# Neural-network predictions for real and hypothetical materials (not first-principles results)

Calculations on Ba4GeAt4 (C2/m) (at 300 K) with ML-r2SCAN yield a phonon thermal conductivity (κph) of 0.77 W/(m·K).
Calculations on trigonal SrAlGeH (P3m1, #156) (temp. 300 K) with ML-r2SCAN yield a phonon thermal conductivity (κph) of 9.1 W/(m·K).
Calculations on Ag2Rb2SO5 (P-1) (at 300 K) with ML-r2SCAN yield a phonon thermal conductivity (κph) of 0.71 W/(m·K).
Calculations on trigonal TaAl9Si2C10 (P-3, #147) (temp. 300 K) with ML-r2SCAN yield a phonon thermal conductivity (κph) of 24.3 W/(m·K).